Formula & Space group & Theory & Debye temp. [K] \\
\hline
FePtAsO6 & P-31c & ML-r2SCAN+U & 559 \\
V$_{3}$AlCu intermetallic & I4mm & ML-r2SCAN meta-GGA & 483 \\
strontium nickel boride Sr$_{2}$Ni$_{2}$B & C2/c & ML-r2SCAN meta-GGA & 264 \\
nickelic sulfate (Ni$_{2}$(SO$_{4}$)$_{3}$) & R$\bar{3}$ & ML-r2SCAN+U & 480 \\
Mg$_{2}$PdSn intermetallic & P6$_{3}$/mmc & ML-r2SCAN meta-GGA & 307 \\
ordered MgIn$_{1.75}$Ga$_{0.25}$ & P$\bar{1}$ & ML-r2SCAN meta-GGA & 167 \\
BaIr$_{2}$Al$_{3}$ intermetallic & Cmcm & ML-r2SCAN meta-GGA & 308 \\
FeCu$_{2}$P$_{6}$O$_{12}$ & P$\bar{4}$ & ML-r2SCAN meta-GGA & 301 \\
MgZn$_{6}$Al$_{2}$ intermetallic & Immm & ML-r2SCAN meta-GGA & 289 \\
In$_{2}$Si$_{2}$Sn$_{7}$O$_{12}$ & P$\bar{1}$ & ML-r2SCAN meta-GGA & 239 \\
SrAu$_{4}$Sb$_{2}$Al & R$\bar{3}$m & ML-r2SCAN meta-GGA & 137 \\
Sc2Mn3V3Ni5C7 & P-3m1 & ML-r2SCAN meta-GGA & 631 \\